FrGe4O3N2H4I in No. 2 by ML-DFT-r2SCAN (remark: without LO-TO splitting) -> ω_max(Γ) 3435 cm-1
CaMn4S8 in No. 166 by ML-r²SCAN+rVV10 (remark: without LO-TO splitting) -> ω_max(Γ) 348 cm-1